ML estimates for known or invented materials (not first-principles results).

Within ML-r2SCAN, amorphous Zr49Zn51 (remark: a learned potential made the glass) is found to have a volumetric mass density of 6.9 g/cm³.

Within ML-r2SCAN+rVV10, amorphous Te76Nb14Si6Ni4 oxide (remark: a learned potential made the glass) is found to have a volumetric mass density of 5.3 g/cm³.

Within ML-r2SCAN, a-Mo-Si-Y (18 at.% Si and 9 at.% Y, balance Mo) (remark: a learned potential made the glass) is found to have a volumetric mass density of 8.3 g/cm³.

amorphous K80Sn20 oxide was studied in ML-r2SCAN+rVV10 (remark: a learned potential made the glass), where its volumetric mass density equals 3.8 g/cm³.

melt-quenched amorphous Al32.8Zr4.3B3.5Si2.6O34.1N22.7 was studied in ML-r2SCAN+rVV10 (remark: a learned potential made the glass), where its volumetric mass density equals 3.3 g/cm³.

Within ML-r2SCAN+rVV10, melt-quenched amorphous Sn-In-Ge-Si-O (cation ratio Sn:In:Ge:Si = 31:29:23:17) (remark: a learned potential made the glass) is found to have a volumetric mass density of 5.4 g/cm³.

Within ML-r2SCAN+rVV10, amorphous Zn39In33Fe28 oxide (remark: a learned potential made the glass) is found to have a volumetric mass density of 6.0 g/cm³.

Within ML-r2SCAN, melt-quenched amorphous C-B (18 at.% B, balance C) (remark: a learned potential made the glass) is found to have a volumetric mass density of 4.4 g/cm³.

Within ML-r2SCAN+rVV10, melt-quenched amorphous La-Zn-O (cation ratio La:Zn = 64:36) (remark: a learned potential made the glass) is found to have a volumetric mass density of 6.1 g/cm³.

Within ML-r2SCAN+rVV10, melt-quenched amorphous Ta-Al-O (cation ratio Ta:Al = 71:29) (remark: a learned potential made the glass) is found to have a volumetric mass density of 6.6 g/cm³.

melt-quenched amorphous Zr-Ge-Al-Zn-O (cation ratio Zr:Ge:Al:Zn = 36:33:18:13) was studied in ML-r2SCAN+rVV10 (remark: a learned potential made the glass), where its volumetric mass density equals 4.7 g/cm³.

melt-quenched amorphous (Hf0.48Zr0.33Si0.19)O2 was studied in ML-r2SCAN+rVV10 (remark: a learned potential made the glass), where its volumetric mass density equals 6.8 g/cm³.

melt-quenched amorphous La15.2Hf9.4B7.3W4.4O59.9N3.8 was studied in ML-r2SCAN+rVV10 (remark: a learned potential made the glass), where its volumetric mass density equals 6.6 g/cm³.

melt-quenched amorphous La49.6O2.5N47.9 was studied in ML-r2SCAN+rVV10 (remark: a learned potential made the glass), where its volumetric mass density equals 6.3 g/cm³.

melt-quenched amorphous Hf-B-Al-O (cation ratio Hf:B:Al = 59:37:4) was studied in ML-r2SCAN+rVV10 (remark: a learned potential made the glass), where its volumetric mass density equals 7.0 g/cm³.

melt-quenched amorphous Al18.4Hf16.4Si6.1O31.9N27.2 was studied in ML-r2SCAN+rVV10 (remark: a learned potential made the glass), where its volumetric mass density equals 6.3 g/cm³.

Within ML-r2SCAN+rVV10, amorphous Ca31Zn25Sn24Ga20 oxide (remark: a learned potential made the glass) is found to have a volumetric mass density of 5.0 g/cm³.

Within ML-r2SCAN+rVV10, melt-quenched amorphous Zn57.2O14.1N28.7 (remark: a learned potential made the glass) is found to have a volumetric mass density of 5.4 g/cm³.

Within ML-r2SCAN+rVV10, melt-quenched amorphous Al-Si-Ti-La-O (cation ratio Al:Si:Ti:La = 48:32:13:7) (remark: a learned potential made the glass) is found to have a volumetric mass density of 3.2 g/cm³.

amorphous W82Ta18 oxide was studied in ML-r2SCAN+rVV10 (remark: a learned potential made the glass), where its volumetric mass density equals 5.6 g/cm³.

melt-quenched amorphous Si12.2Ti12.2Zr10.4O56.8N8.5 was studied in ML-r2SCAN+rVV10 (remark: a learned potential made the glass), where its volumetric mass density equals 3.9 g/cm³.

Within ML-r2SCAN+rVV10, amorphous Si55In31As14 oxide (remark: a learned potential made the glass) is found to have a volumetric mass density of 3.8 g/cm³.

melt-quenched amorphous Si-Mg-Al-O (cation ratio Si:Mg:Al = 75:21:4) was studied in ML-r2SCAN+rVV10 (remark: a learned potential made the glass), where its volumetric mass density equals 2.4 g/cm³.

Within ML-r2SCAN+rVV10, melt-quenched amorphous W-Hf-O (cation ratio W:Hf = 74:26) (remark: a learned potential made the glass) is found to have a volumetric mass density of 6.0 g/cm³.

Within ML-r2SCAN+rVV10, melt-quenched amorphous Sn-Mg-Zn-O (cation ratio Sn:Mg:Zn = 62:20:18) (remark: a learned potential made the glass) is found to have a volumetric mass density of 6.0 g/cm³.

Within ML-r2SCAN+rVV10, melt-quenched amorphous Ti-Sn-Zn-O (cation ratio Ti:Sn:Zn = 77:13:10) (remark: a learned potential made the glass) is found to have a volumetric mass density of 4.5 g/cm³.

Within ML-r2SCAN+rVV10, amorphous B85Ni15 oxynitride with 52% N (remark: a learned potential made the glass) is found to have a volumetric mass density of 2.5 g/cm³.

Within ML-r2SCAN+rVV10, melt-quenched amorphous Ge-Te-Sn (46 at.% Te and 3 at.% Sn, balance Ge) (remark: a learned potential made the glass) is found to have a volumetric mass density of 5.5 g/cm³.

amorphous Si64Sn30In6 oxide was studied in ML-r2SCAN+rVV10 (remark: a learned potential made the glass), where its volumetric mass density equals 3.6 g/cm³.

melt-quenched amorphous Zn-Te-In-O (cation ratio Zn:Te:In = 64:30:6) was studied in ML-r2SCAN+rVV10 (remark: a learned potential made the glass), where its volumetric mass density equals 5.7 g/cm³.

melt-quenched amorphous Ti-Ge-Al-O (cation ratio Ti:Ge:Al = 59:29:12) was studied in ML-r2SCAN+rVV10 (remark: a learned potential made the glass), where its volumetric mass density equals 3.9 g/cm³.

Within ML-r2SCAN+rVV10, amorphous Ta67Ge15Zr9In9 oxide (remark: a learned potential made the glass) is found to have a volumetric mass density of 6.9 g/cm³.